Machine-learning estimates, not calculations

Compound & Functional & Work of separation W$_{sep}$ [J/m^2] \\
\hline
MgTiO$_3$(0001)/BaSe$_3$(100) junction & surrogate r2SCAN+rVV10 & 0.45 \\
P63/mmc Ru(0001) on Pm-3m HoHg(111) & surrogate r2SCAN+rVV10 & 3.3 \\
AlO$_2$H(100)/MgCl$_2$(0001) junction & surrogate r2SCAN+rVV10 & 0.2 \\
PaAs$_2$(001)/Sn(110) junction & surrogate r2SCAN+rVV10 & 1.13 \\